These calculated values have been blurred a little, so none is exact

monoclinic HfO2 (P21/c), substitutional N on the O site paired with the O vacancy at nearest-neighbour distance by approximate HSE06 → (0/-1) level measured from the valence band maximum 5.17 eV